Ba2ZrO4 (I4/mmm, no. 139), interstitial H; an ML model of the study of a defect (r2SCAN, against HSE06's band edges) (remark: further charges may be stable); E_f(defect) at EF = (EV + EC)/2 for the most favorable chemical potentials: 0.65 eV
TlIn10Ag7S17 (P-1, no. 2), F at the S position; an ML model of the study of a defect (r2SCAN+rVV10, against HSE06's band edges) (remark: further charges may be stable); E_f(defect) at EF = (EV + EC)/2 for the most favorable chemical potentials: 0.60 eV
zinc silicon diphosphide (I-42d, no. 122), interstitial H, in the growth environment that most promotes this defect; ML-r2SCAN with HSE06 band edges (remark: further charges may be stable); formation energy ΔEf with the Fermi level at the center of the bandgap: 1.73 eV
dibarium trisilicate (P21/c, no. 14), As at the O position, in the growth environment that most promotes this defect; ML-r2SCAN with HSE06 band edges (remark: further charges may be stable); formation energy ΔEf with the Fermi level at the center of the bandgap: 2.65 eV
KHg2AlS4 (Pmn21, no. 31), K vacancy, in the growth environment that most promotes this defect; ML-r2SCAN with HSE06 band edges (remark: further charges may be stable); formation energy ΔEf with the Fermi level at the center of the bandgap: 0.57 eV
In4GeS4 (Pa-3, no. 205), interstitial H; an ML model of the study of a defect (r2SCAN, against HSE06's band edges) (remark: further charges may be stable); E_f(defect) at EF = (EV + EC)/2 for the most favorable chemical potentials: 0.75 eV
yttrium aluminium monoclinic (P21/c, no. 14), interstitial Y, in the growth environment that most promotes this defect; ML-r2SCAN with HSE06 band edges (remark: further charges may be stable); formation energy ΔEf with the Fermi level at the center of the bandgap: -0.59 eV
In3BiO6 (R-3, no. 148), interstitial Bi, in the growth environment that most promotes this defect; ML-r2SCAN with HSE06 band edges (remark: further charges may be stable); formation energy ΔEf with the Fermi level at the center of the bandgap: 3.57 eV